Surrogate-model predictions

SiC, interstitial Ti atom in charge state +2, 3C by ML-predicted r2SCAN => migration barrier 2.54 eV
silicon, nearest-neighbor pair of an extra, interstitial beryllium atom and substitutional silver on the silicon sublattice by estimated HSE06 => energy gain upon Ag_Si(-1) + Be_i(0) → Ag_Si–Be_i(-1) 1.49 eV
cubic diamond (C), Pt_C-Cl_i pair by ML-estimated HSE06 => binding energy in the neutral charge state 3.18 eV
zinc-blende GaAs in F-43m, gallium atom occupying an arsenic site paired with a Zr_Ga substitution by ML-predicted HSE06 (remark: shallow levels aren't counted) => ε(+1/0) above the valence band maximum 0.17 eV